Properties predicted by machine learning for real and hypothetical materials.

Au4 Ba1 Ca2 Mg15 Si2 (201) surface (#12) by ML-DFT-r2SCAN -> E_vac − EF 3.24 eV
Li4ZrAu4 (I4/m), (001) surface by ML-DFT-r2SCAN -> E_vac − EF 3.39 eV